Surrogate-model predictions

estimated HSE06 predicts that Mn in place of one Al atom next to a Mn interstitial in θ-Al2O3 (remark: shallow levels aren't counted) has a transition level above valence band (+2/+1) of 2.13 eV.
ML-predicted HSE06 gives the Be_i-Co_i complex in ZnTe (space group F-43m) a binding energy (positive if they attract) (Be_i(0) + Co_i(+1) → Be_i–Co_i(+1)) of 0.44 eV.
surrogate HSE06 predicts that Fe on B's site next to Zn on B's site in h-BN (space group P63/mmc) has a binding energy for E_F pinned at the conduction band's bottom of -0.68 eV.
ML-predicted HSE06 gives the -1 state of B in interstitial configuration in cuprite Cu2O a migration enthalpy of 1.3 eV.
estimated HSE06 gives a single Li atom replacing Ga and the Ca-on-In substitution on neighbouring sites in In0.5Ga0.5As, with In and Ga in alternate (001) planes (the real alloy is mostly random) a binding energy of the pair in charge state -1 of 0.16 eV.
ML-predicted HSE06 gives Si at a site normally held by N paired with one Zn atom in place of a host Si atom at nearest-neighbour distance in β-Si3N4 a binding energy for Si_N(+2) + Zn_Si(0) → Si_N–Zn_Si(+2) of 6.11 eV.
estimated HSE06 predicts that the C_O-V_Si complex in alpha-quartz SiO2 (space group P3221) has a binding energy for E_F pinned at the valence band's top of 10.2 eV.
ML-estimated HSE06 gives the nearest-neighbour configuration of a single Ga atom replacing Cd and Nb at a site normally held by Cd in zinc-blende CdTe (space group F-43m) (remark: shallow levels aren't counted) a transition level above valence band (+2/+1) of 1.12 eV.
ML-HSE06 predicts that germanium at an aluminum site paired with rhenium in place of one aluminum atom in cubic AlAs has a stabilization energy of the pair in Ge_Al(+1) + Re_Al(+1) → Ge_Al–Re_Al(+2) of -0.26 eV.
ML-predicted r2SCAN predicts that mobile interstitial Ga with charge +1 in ZnS (zinc-blende) has a migration barrier of 0.98 eV.
estimated HSE06 gives a P vacancy beside Ti at an In site in zinc-blende InP an energy gain upon Ti_In(+1) + v_P(-1) → Ti_In–v_P(0) of 0.59 eV.
ML-estimated DFT-HSE06 predicts that a defect pair of a Fe atom occupying a Hf lattice site and an interstitial vanadium atom in polar orthorhombic HfO2 (space group #29) has a binding energy (positive if they attract) (Fe_Hf(-2) + vanadium_i(+1) → Fe_Hf–vanadium_i(-1)) of 1.31 eV.
surrogate hybrid DFT (HSE06) predicts that a vacancy of Si next to interstitial vanadium (V, which isn't a vacancy) in diamond cubic Si (space group Fd-3m) has a binding energy (positive if they attract) (v_Si(-1) + vanadium_i(+1) → v_Si–vanadium_i(0)) of 2.79 eV.
estimated r2SCAN gives La_Be with a neighbouring V_Be, q = -1 in wurtzite BeO a migration energy of 2.63 eV.
surrogate HSE06 gives P in place of one Ga atom next to P at a N site in wurtzite GaN (space group P63mc) a binding energy for all-neutral constituents of 1.04 eV.
ML-estimated HSE06 predicts that the first-neighbour pair formed by the Ba_Mo substitutional defect and one Fe atom in place of a host Mo atom in bulk 2H-MoS2 has a binding energy in the neutral charge state of 0.37 eV.
ML-predicted HSE06 predicts that a nearest-neighbor pair of tantalum replacing a zirconium atom and a Ta_Hf substitution in HfZrO4 (space group Pc) (an ordered alloy) has a charge-conserving binding energy for Ta_Hf(+1) + Ta_Zr(+1) → Ta_Hf–Ta_Zr(+2) of 0.04 eV.
surrogate HSE06 gives the P_In-Sn_In complex in c-In2O3 (remark: shallow levels aren't counted) a CBM-referenced depth of ε(+3/+1) of 0.36 eV.
surrogate HSE06 gives substitutional S on the O sublattice next to a W_Zr substitution in monoclinic ZrO2 (remark: shallow levels aren't counted) an energy of the +2/+1 transition above the valence band top of 2.95 eV.
ML-estimated HSE06 gives a nearest-neighbor pair of a lithium atom at an interstitial site and a Sc_W substitution in 2H-WSe2 an energy released by the reaction Sc_W(-1) + Li_i(+1) → Sc_W–Li_i(0) of 0.57 eV.
ML-estimated HSE06 predicts that the Nb_Ga-Si_In complex in crystalline InGaZnO4, with Ga and Zn ordered in rows has a binding energy (positive if they attract) (Fermi level at mid-gap) of -0.28 eV.
ML-predicted HSE06 predicts that a defect pair of a Na interstitial and a vanadium interstitial in beta-gallium oxide (space group #12) has an association energy (n-type limit, E<sub>F</sub> = E<sub>c</sub>, energy released on pairing) of 0.23 eV.
surrogate HSE06 gives substitutional Si on the Zn sublattice beside a Fe_Zn substitution in wurtzite ZnO (remark: shallow levels aren't counted) a transition level above valence band (+3/+2) of 0.82 eV.
ML-estimated r2SCAN predicts that S_int in the -2 charge state in LaAlO3 (space group R-3c) (rhombohedral) has a diffusion barrier of 1.27 eV.
ML-predicted HSE06 gives a hafnium atom occupying a calcium site next to substitutional zirconium on the calcium sublattice in CaF2 (space group Fm-3m) a binding energy with pair and constituents neutral of 0.67 eV.
ML-HSE06 predicts that the Mn_Ce-F_i complex in fluorite CeO2 has a pair binding energy (Mn_Ce(-1) + F_i(-1) → Mn_Ce–F_i(-2)) of 0.45 eV.
estimated HSE06 gives a Be atom at an interstitial site next to an extra, interstitial Mn atom in 4H-SiC (space group P63mc) a complex binding energy for total charge +2 of 0.92 eV.
estimated r2SCAN gives the B_Ta–V_Ta complex in bcc Ta a migration barrier of 1.21 eV.
surrogate HSE gives substitutional Se on the As site complexed with vanadium at an interstitial site in cubic GaAs (remark: shallow levels aren't counted) a (2+/+) defect level above the top of the valence band of 0.78 eV.
ML-predicted r2SCAN predicts that Co on interstitial sites carrying total charge +2 in La2O3 (space group P-3m1) (hexagonal) has a hopping barrier for long-range diffusion of 0.92 eV.
ML-estimated HSE06 predicts that the C_Si-P_Si complex in hafnon, HfSiO4 (remark: shallow levels aren't counted) has a ε(+2/+1) referenced to the valence band edge of 0.66 eV.
surrogate HSE06 predicts that the P_Al substitutional defect and a single Ti atom replacing Al side by side in wurtzite AlN (space group P63mc) has a complex binding energy, P_Al(0) + Ti_Al(0) → P_Al–Ti_Al(0) of 0.8 eV.